At the ML-r2SCAN level, GaV on amorphous HfO2 with 2 O/nm² between them (remark: a learned potential made the glass; this method failed a lab check) shows an EWF of 4.26 eV.

According to ML-HSE06 + spin-orbit coupling, gallium arsenide/In0.25Ga0.75As0.5625Sb0.4375 on a (001) InP substrate (remark: this method failed a lab check) has a conduction band offset of In0.25Ga0.75As0.5625Sb0.4375 with respect to GaAs of 0.09 eV.

According to ML-r2SCAN+rVV10 with HSE06 band edges, a Cd_Se center in cadmium selenide (Pnma) (in the growth that favours it most) (remark: further charges may be stable) has a formation energy with the Fermi level at midgap of 0.83 eV.

According to ML-r2SCAN, MgSc5Se8 (F-43m) (remark: without LO-TO splitting) has a maximum zone-center phonon frequency (no LO-TO splitting) of 293 cm-1.

At the ML-r2SCAN level, a neutral Sc vacancy in SrSc2O4 (Pnma) (Sc-rich) shows a formation energy E_f of 13.41 eV.

According to ML-r2SCAN with HSE06 band edges, H-terminated diamond(111) contacted by Sc3RuC4 (remark: this method failed a lab check) has a φBn of 4.55 eV.

At the ML-r2SCAN+rVV10 level, AlSi2Bi (I4/mmm) shows a ΔEf of 0.24 eV/atom.

According to ML-r2SCAN+rVV10, P42/mmc PtS(110) on R-3c Al2O3(01-12) (remark: this method failed a lab check) has a work of separation of 0.87 J m-2.

According to ML-r2SCAN+rVV10, Nb0.73Sb0.27 glass (remark: a learned potential made the glass) has a mass density ρm of 8.01 g/cm3.

At the ML-HSE06 + spin-orbit coupling level, AlxGa1−xAs (x = 0.3125)/gallium phosphide on a (001) AlP substrate (remark: this method failed a lab check) shows a valence band offset of Al0.3125Ga0.6875As with respect to GaP of 0.50 eV.

According to ML-r2SCAN, the (101) facet of Ca7 Ge1 Rh9 Si8 (Pnma) has a work function φ of 3.13 eV.

According to ML-r2SCAN, Au1 In3 Te5 (C222) has an ion-clamped dielectric constant (r²SCAN) of 11.4.

At the ML-r2SCAN level, a crystalline Ta3Zn gate on alumina, interfacial oxygen 7 nm⁻² (remark: a learned potential made the glass) shows a work of adhesion Wad for rigid separation of 2.01 J m-2.

At the ML-r2SCAN+U level, Ba2 Bi4 Hf1 Ni2 O12 (C2/m) shows a me* of 0.58 m₀.

At the ML-r2SCAN level, Ca2Y3Ge4 (Pnma) shows an estimated band gap of 0.00 eV.

At the ML-r2SCAN level, Ac5GaTe4 (I4/m) shows a ΔEf of -1.59 eV/atom.

According to ML-r2SCAN, Al4 Au1 Pt2 (C2/m) has a ΔEf of -0.79 eV/atom.

According to ML-r2SCAN+rVV10, the (100) facet of Ag1 Al1 S2 Si1 Te2 (I-4) has a VBM depth below vacuum of 5.66 eV.

At the ML-RPBE level, the (110) surface of Al2SiS (I-42d) shows an energy of oxygen adsorption with the revised Perdew–Burke–Ernzerhof (RPBE) functional of -0.88 eV.

At the ML-r2SCAN+U on a learned potential's paths level, v_Ni migration in Ni3 O6 Y2 (Pnnm) (ion charge: 2, path: the easiest) shows a diffusion energy barrier of 1.54 eV.

At the ML-r2SCAN level, Dy1 Ga1 Se1 (P-3m1) shows a room-temperature resistivity of 90 uOhm cm.

At the ML-r2SCAN+rVV10 level, copper gallium sulfide (101) [I-42d] covered by nickel monosilicide (001) [Pnma] (remark: this method failed a lab check) shows a work of separation of 1.41 J m-2.

At the ML-r2SCAN level, Au1 Ir7 Nb4 Sn6 Y4 (Pca21) shows a ΔEf of -0.78 eV/atom.

At the ML-r2SCAN+rVV10 level, Sc2GeO4 (C2/m) shows an effective mass of holes of 1.23 m₀.